Neural-network predictions for known or invented materials (not calculations).

## Pt2AgSi (Cmcm, orthorhombic)
ML-DFT (r2SCAN) results
imaginary dielectric function ε2 (interband only) at 1.25 eV: 22

## Zn2Ga5 (R-3m, rhombohedral)
ML-DFT (r2SCAN) results
imaginary dielectric function ε2 (interband only) at 1.25 eV: 46

## Hf2Co4MoPd5 (Cmce, orthorhombic)
ML-DFT (r2SCAN) results
imaginary dielectric function ε2 (interband only) at 1.25 eV: 35

## AgPt4In3 (I4/mmm, tetragonal)
ML-DFT (r2SCAN) results
imaginary dielectric function ε2 (interband only) at 1.25 eV: 16

## La2Pt3Al4Si2 (Cmmm, orthorhombic)
ML-DFT (r2SCAN) results
imaginary dielectric function ε2 (interband only) at 1.25 eV: 22

## Ca2La2Zn2RuPt9 (I4mm, tetragonal)
ML-DFT (r2SCAN) results
imaginary dielectric function ε2 (interband only) at 1.25 eV: 38

## Ca2Ga4ZnAl3 (P-4m2, tetragonal)
ML-DFT (r2SCAN) results
imaginary dielectric function ε2 (interband only) at 1.25 eV: 18

## Al4Zn5CuAuN5 (Pmmm, orthorhombic)
ML-DFT (r2SCAN) results
imaginary dielectric function ε2 (interband only) at 1.25 eV: 8

## MgIrIn4 (I4/mcm)
ML-DFT (r2SCAN) results
imaginary dielectric function ε2 (interband only) at 1.25 eV: 25

## Pd6Ir5 (Immm)
ML-DFT (r2SCAN) results
imaginary dielectric function ε2 (interband only) at 1.25 eV: 54

## Nb3VB4 (Cmcm)
ML-DFT (r2SCAN) results
imaginary dielectric function ε2 (interband only) at 1.25 eV: 32

## Nd3Cu4Sn4 (Immm)
ML-DFT (r2SCAN) results
imaginary dielectric function ε2 (interband only) at 1.25 eV: 18

## Sc6In2OSr (Fm-3m, cubic)
ML-DFT (r2SCAN) results
imaginary dielectric function ε2 (interband only) at 1.25 eV: 27

## LaMgSn2 (P4/nmm)
ML-DFT (r2SCAN) results
imaginary dielectric function ε2 (interband only) at 1.25 eV: 17

## Ca2Zn4AlGe3 (P-4m2, tetragonal)
ML-DFT (r2SCAN) results
imaginary dielectric function ε2 (interband only) at 1.25 eV: 14

## WTa4Zn (F-43m, cubic)
ML-DFT (r2SCAN) results
imaginary dielectric function ε2 (interband only) at 1.25 eV: 37

## Sr2AgAu3Pd4 (P-3m1, trigonal)
ML-DFT (r2SCAN) results
imaginary dielectric function ε2 (interband only) at 1.25 eV: 25

## YSc5Zn6 (Immm)
ML-DFT (r2SCAN) results
imaginary dielectric function ε2 (interband only) at 1.25 eV: 14

## Zr2Ta4Al7 (R-3m, rhombohedral)
ML-DFT (r2SCAN) results
imaginary dielectric function ε2 (interband only) at 1.25 eV: 31

## Ag6SnTeAu2 (P63/mmc)
ML-DFT (r2SCAN) results
imaginary dielectric function ε2 (interband only) at 1.25 eV: 31

## Ti2Ni9In (P4/mmm, tetragonal)
ML-DFT (r2SCAN) results
imaginary dielectric function ε2 (interband only) at 1.25 eV: 60

## Ni2Cs8O (P3m1, trigonal)
ML-DFT (r2SCAN) results
imaginary dielectric function ε2 (interband only) at 1.25 eV: 6

## AlIr2Pt2 (C2/m, monoclinic)
ML-DFT (r2SCAN) results
imaginary dielectric function ε2 (interband only) at 1.25 eV: 52

## Y2Pt2Ga3 (C2/m, monoclinic)
ML-DFT (r2SCAN) results
imaginary dielectric function ε2 (interband only) at 1.25 eV: 29